Properties predicted by machine learning for possibly hypothetical materials (not first-principles results)

Q: What does ML-r2SCAN on a learned potential's paths give for C vacancy (v_C) diffusion in W4Co2C (space group Fd-3m) (path: the easiest)?
A: The migration barrier is 3.52 eV.

Q: What does ML-HSE give for LiScSnS3 (space group Pnma)?
A: The estimated energy band gap is 1.90 eV.

Q: What does ML-r2SCAN+rVV10 with HSE06 band edges give for a HoMg(100) contact on InN(11-20) (remark: this method failed a lab check; 4f levels left out)?
A: The Schottky barrier Φ_n is -0.86 eV.

Q: What does ML-HSE give for Ba2AuP (space group R-3m)?
A: The estimated energy band gap is 1.23 eV.

Task: estimate the ML-r2SCAN+rVV10 result for KHg3Se2 (space group C2/m).
Answer: estimated energy band gap 0.43 eV

Task: estimate the ML-HSE result for Na2LaGaSe3S3 (space group P-1).
Answer: formation enthalpy -1.23 eV/atom

Task: estimate the ML-r2SCAN+rVV10 result for Dy3Y9Bi8Se3S (space group C2/m) (remark: 4f levels left out).
Answer: estimated energy band gap 0.00 eV

Task: estimate the ML-r²SCAN result for the Cd3Rh/a-Al2O3 interface (remark: a learned potential made the glass; this method failed a lab check).
Answer: effective work function 3.86 eV

Task: estimate the ML-r²SCAN result for C4H8N4O2 (space group P-1).
Answer: clamped-ion permittivity ε_∞ computed with the r2SCAN functional 2.67

Task: estimate the ML-HSE06 + SOC result for the In0.1875Ga0.8125As0.25Sb0.75–InAlSb (12.5% In) heterointerface, coherently strained to (001)-oriented InAs (remark: this method failed a lab check).
Answer: VBM of In0.1875Ga0.8125As0.25Sb0.75 relative to In0.125Al0.875Sb 0.23 eV

Task: estimate the ML-r²SCAN result for Ga as a dilute alloying solute in fcc Cu.
Answer: heat of solution with respect to the pure elemental solute -0.45 eV

Task: estimate the ML-r²SCAN result for TlSc(CO3)2 (space group C2/c).
Answer: hole effective mass 3.9 m₀

Task: estimate the ML-r2SCAN+U and HSE06 result for Mn13Al4As2Si2O28 (space group C2/m).
Answer: electronic dielectric constant 3.60

Task: estimate the ML-r2SCAN+rVV10 result for Sn3TeSe6 (space group P21/m).
Answer: formation enthalpy -0.28 eV/atom

Task: estimate the ML-r²SCAN result for Mo on 6H-SiC(000-1).
Answer: energy per unit interface area 1.83 J m⁻²

Q: What does ML-r²SCAN give for a dilute Zn solute in Sn (space group I41/amd)?
A: The heat of solution with respect to the pure elemental solute is 0.35 eV.